{"formula": "ZnO(10-10) contacted by Nb₄N₅", "xc": "ML-r2SCAN with HSE06 band edges", "remark": "this method failed a lab check", "Ec − EF at the interface [eV]": -0.07}
{"formula": "PtW/a-HfO₂ stack", "xc": "ML-r2SCAN", "remark": "a learned potential made the glass", "ideal work of separation with unrelaxed surfaces [J/m²]": 2.36}
{"formula": "As₂S₃(010)/ScPd₃(110) stack, lattice match 4", "xc": "ML-r2SCAN+rVV10", "remark": "this method failed a lab check", "work of separation per unit area [J/m²]": 2.15}
{"formula": "NbTe₄(110)/W₂C(101) stack", "xc": "ML-r2SCAN+rVV10", "remark": "this method failed a lab check", "work of separation per unit area [J/m²]": 2.26}
{"formula": "two-layer BiOI slab", "xc": "ML-r2SCAN+rVV10", "remark": "this method failed a lab check", "separation energy per unit area [J/m²]": 0.270}
{"formula": "MoHfNa₂O₆", "sg": "P2₁/c, no. 14", "xc": "ML-r2SCAN", "estimated VBM–CBM gap [eV]": 2.25}
{"formula": "Rb₃LaP₂O₈", "sg": "I4₁22, no. 98", "xc": "ML-r2SCAN", "direction-averaged phonon thermal conductivity of the isotopically pure crystal at 300 K from the Boltzmann transport equation with r2SCAN [W/m·K]": 1.30}
{"formula": "amorphous P0.8Mg0.2O1.4 on GaN", "xc": "ML-r2SCAN with hybrid band edges", "remark": "a learned potential made the glass; this method failed a lab check", "ΔEc (P₀.₈Mg₀.₂O₁.₄ minus GaN) [eV]": 4.49}
{"formula": "ordered In₀.₂₅Ga₀.₇₅P", "sg": "P-43m, no. 215", "case": "Si substituting for Ga", "xc": "ML-r2SCAN with HSE06 band edges", "remark": "further charges may be stable", "donor level (+/0) above Ev [eV]": 2.06}
{"formula": "CaGa3", "sg": "Pm-3m", "case": "(111) surface", "xc": "ML-RPBE", "RPBE-calculated oxygen adsorption energy ΔE_O* [eV]": -0.72}
{"formula": "amorphous Ca₁₆Te₆₂Se₂₂ (at.%)", "xc": "ML-r2SCAN with HSE06's shift", "remark": "a learned potential made the glass; this method failed a lab check", "estimated Tauc band gap [eV]": 0.83}
{"formula": "Y5Ge3 on β-Ga2O3(-201)", "xc": "ML-r2SCAN with HSE06 band edges", "remark": "this method failed a lab check", "Ec − EF at the interface [eV]": -0.24}
{"formula": "SrTiO₃/PbSnO₃ heterojunction on NdGaO₃(001)", "xc": "an ML model of a dielectric-dependent hybrid + spin-orbit coupling", "remark": "this method failed a lab check", "hole barrier from SrTiO₃ into PbSnO₃ [eV]": -0.39}
{"formula": "Ge/In₀.₃₁₂₅Ga₀.₆₈₇₅P₀.₉₃₇₅Sb₀.₀₆₂₅ heterojunction on Si(001)", "xc": "ML-HSE06 + spin-orbit coupling", "remark": "this method failed a lab check", "hole barrier from Ge into In₀.₃₁₂₅Ga₀.₆₈₇₅P₀.₉₃₇₅Sb₀.₀₆₂₅ [eV]": 0.80}
{"formula": "In₀.₇₅Ga₀.₂₅As₀.₅₆₂₅P₀.₄₃₇₅/In₀.₃₇₅Ga₀.₆₂₅As₀.₅₆₂₅Sb₀.₄₃₇₅ heterojunction on In₀.₆₈₇₅Al₀.₃₁₂₅As(001)", "xc": "ML-HSE06 + spin-orbit coupling", "remark": "this method failed a lab check", "electron barrier from In₀.₇₅Ga₀.₂₅As₀.₅₆₂₅P₀.₄₃₇₅ into In₀.₃₇₅Ga₀.₆₂₅As₀.₅₆₂₅Sb₀.₄₃₇₅ [eV]": 0.15}
{"formula": "amorphous Si36Hf33P31 oxide", "xc": "ML-r2SCAN+rVV10", "remark": "a learned potential made the glass", "density [g cm⁻³]": 4.20}
{"formula": "amorphous As49Ge51", "xc": "ML-r2SCAN", "remark": "a learned potential made the glass", "static relative permittivity": 20.2}
{"formula": "amorphous Si₀.₅₂Al₀.₄₈O₁.₂₃₇N₀.₃₄₉", "xc": "ML-r2SCAN+rVV10", "remark": "a learned potential made the glass", "E [GPa]": 136}
{"formula": "Ta₃LaO₉", "sg": "C2/m, no. 12", "case": "N substituting for O", "xc": "ML-r2SCAN with HSE06 band edges", "remark": "further charges may be stable", "acceptor ionization energy (0/−) [eV]": 1.60}
{"formula": "Co₃In/a-ZrO₂ stack, with 2 interfacial O atoms per nm²", "xc": "ML-r2SCAN", "remark": "a learned potential made the glass", "ideal work of separation with unrelaxed surfaces [J/m²]": 1.47}
{"formula": "carlfriesite (CaTe₃O₈)", "case": "F substituting for O, under the most favorable growth conditions for the defect", "xc": "ML-r2SCAN with HSE06 band edges", "remark": "further charges may be stable", "formation energy (EF = Eg/2) [eV]": 0.55}
{"formula": "HfGaLuO₅", "sg": "Pnma, no. 62", "case": "Co substituting for O", "xc": "ML-r2SCAN with HSE06 band edges", "remark": "further charges may be stable", "acceptor ionization energy (0/−) [eV]": 3.95}
{"formula": "NaLiZnP2O7", "sg": "C2221", "case": "(201) surface, from the bulk band edges", "xc": "ML-r2SCAN", "ionisation energy [eV]": 7.61}
{"formula": "Os(0001)/ZrSe₂ monolayer", "xc": "ML-r2SCAN+rVV10", "work of separation without relaxation [J/m²]": 1.47}